| formula | functional | remark | ΔVt [V] |
|---|---|---|---|
| amorphous SiO2/HfO2 gate stack with 75% Ba–25% U oxide dipole layer | ML-DFT-r2SCAN | a learned potential made the glass; this method failed a lab check; the HfO2 is largely crystalline | -0.906 |
| amorphous SiO2/HfO2 gate stack with 75% Mo–25% Bi oxide dipole layer | ML-DFT-r2SCAN | a learned potential made the glass; this method failed a lab check; the HfO2 is largely crystalline | -0.406 |
| amorphous SiO2/HfO2 gate stack with 75% Sn–25% Al oxide dipole layer | ML-DFT-r2SCAN | a learned potential made the glass; this method failed a lab check; the HfO2 is largely crystalline | 0.023 |
| amorphous SiO2/HfO2 gate stack with 75% Al–25% Cs oxide dipole layer | ML-DFT-r2SCAN | a learned potential made the glass; this method failed a lab check; the HfO2 is largely crystalline | -0.529 |
| amorphous SiO2/HfO2 gate stack with 50% B–50% W oxide dipole layer | ML-DFT-r2SCAN | a learned potential made the glass; this method failed a lab check; the HfO2 is largely crystalline | -0.211 |
| amorphous SiO2/HfO2 gate stack with 75% Sc–25% B oxide dipole layer | ML-DFT-r2SCAN | a learned potential made the glass; this method failed a lab check; the HfO2 is largely crystalline | -0.127 |
| amorphous SiO2/HfO2 gate stack with 75% Pm–25% Sr oxide dipole layer | ML-DFT-r2SCAN | a learned potential made the glass; this method failed a lab check; the HfO2 is largely crystalline | -0.748 |
| amorphous SiO2/HfO2 with an oxide layer of 50% Ga and 50% Tl | ML-DFT-r2SCAN | a learned potential made the glass; this method failed a lab check; the HfO2 is largely crystalline | -0.747 |
| amorphous SiO2/HfO2 with an oxide layer of 75% Be and 25% Na | ML-DFT-r2SCAN | a learned potential made the glass; this method failed a lab check; the HfO2 is largely crystalline | -0.413 |
| amorphous SiO2/HfO2 gate stack with 75% Sn–25% Ta oxide dipole layer | ML-DFT-r2SCAN | a learned potential made the glass; this method failed a lab check; the HfO2 is largely crystalline | -0.092 |
| amorphous SiO2/HfO2 gate stack with 75% Yb–25% Al oxide dipole layer | ML-DFT-r2SCAN | a learned potential made the glass; this method failed a lab check; the HfO2 is largely crystalline | -0.186 |
| amorphous SiO2/HfO2 gate stack with 75% Nb–25% Ta oxide dipole layer | ML-DFT-r2SCAN | a learned potential made the glass; this method failed a lab check; the HfO2 is largely crystalline | -0.232 |
| a-SiO2/(Mg,Po)O_x/a-HfO2 (interlayer with Mg:Po = 50:50 and 10.9×10¹⁴ cations cm⁻²) | ML-DFT-r2SCAN | a learned potential made the glass; this method failed a lab check; the HfO2 is largely crystalline | -0.691 |
| amorphous SiO2/HfO2 gate stack with 50% Eu–50% Ho oxide dipole layer | ML-DFT-r2SCAN | a learned potential made the glass; this method failed a lab check; the HfO2 is largely crystalline | -0.395 |
| amorphous SiO2/HfO2 gate stack with 75% In–25% Tl oxide dipole layer | ML-DFT-r2SCAN | a learned potential made the glass; this method failed a lab check; the HfO2 is largely crystalline | -0.507 |
| amorphous SiO2/HfO2 gate stack with 50% Ag–50% Y oxide dipole layer | ML-DFT-r2SCAN | a learned potential made the glass; this method failed a lab check; the HfO2 is largely crystalline | -0.855 |
| amorphous SiO2/HfO2 with an oxide layer of 75% Al and 25% Tm | ML-DFT-r2SCAN | a learned potential made the glass; this method failed a lab check; the HfO2 is largely crystalline | 0.025 |
| amorphous SiO2/HfO2 gate stack with 50% Dy–50% Li oxide dipole layer | ML-DFT-r2SCAN | a learned potential made the glass; this method failed a lab check; the HfO2 is largely crystalline | -0.677 |
| amorphous SiO2/HfO2 gate stack with 75% B–25% Hg oxide dipole layer | ML-DFT-r2SCAN | a learned potential made the glass; this method failed a lab check; the HfO2 is largely crystalline | -0.569 |
| amorphous SiO2/HfO2 gate stack with 75% W–25% Li oxide dipole layer | ML-DFT-r2SCAN | a learned potential made the glass; this method failed a lab check; the HfO2 is largely crystalline | -0.494 |
| amorphous SiO2/HfO2 gate stack with 75% Sr–25% Ce oxide dipole layer | ML-DFT-r2SCAN | a learned potential made the glass; this method failed a lab check; the HfO2 is largely crystalline | -0.912 |
| amorphous SiO2/HfO2 gate stack with 50% W–50% Zr oxide dipole layer | ML-DFT-r2SCAN | a learned potential made the glass; this method failed a lab check; the HfO2 is largely crystalline | -0.150 |
| a-SiO2/(La,Na)O_x/a-HfO2 (interlayer with La:Na = 50:50 and 10.9×10¹⁴ cations cm⁻²) | ML-DFT-r2SCAN | a learned potential made the glass; this method failed a lab check; the HfO2 is largely crystalline | -1.200 |
| a-SiO2/uranium oxide/a-HfO2 heterostructure with an interlayer cation sheet density of 10.9×10¹⁴ cm⁻² | ML-DFT-r2SCAN | a learned potential made the glass; this method failed a lab check; the HfO2 is largely crystalline | -0.257 |
| amorphous SiO2/HfO2 with an oxide layer of 75% Ga and 25% Pb | ML-DFT-r2SCAN | a learned potential made the glass; this method failed a lab check; the HfO2 is largely crystalline | -0.269 |
| amorphous SiO2/HfO2 gate stack with 75% Ce–25% Th oxide dipole layer | ML-DFT-r2SCAN | a learned potential made the glass; this method failed a lab check; the HfO2 is largely crystalline | -0.470 |
| amorphous SiO2/HfO2 gate stack with 75% Mo–25% Lu oxide dipole layer | ML-DFT-r2SCAN | a learned potential made the glass; this method failed a lab check; the HfO2 is largely crystalline | -0.166 |
| amorphous SiO2/HfO2 gate stack with 75% Ti–25% La oxide dipole layer | ML-DFT-r2SCAN | a learned potential made the glass; this method failed a lab check; the HfO2 is largely crystalline | -0.219 |
| amorphous SiO2/HfO2 gate stack with 75% Tm–25% Ti oxide dipole layer | ML-DFT-r2SCAN | a learned potential made the glass; this method failed a lab check; the HfO2 is largely crystalline | -0.160 |
| amorphous SiO2/HfO2 gate stack with 50% Li–50% Ti oxide dipole layer | ML-DFT-r2SCAN | a learned potential made the glass; this method failed a lab check; the HfO2 is largely crystalline | -0.628 |
| amorphous SiO2/HfO2 gate stack with 50% Ac–50% Sc oxide dipole layer | ML-DFT-r2SCAN | a learned potential made the glass; this method failed a lab check; the HfO2 is largely crystalline | -0.413 |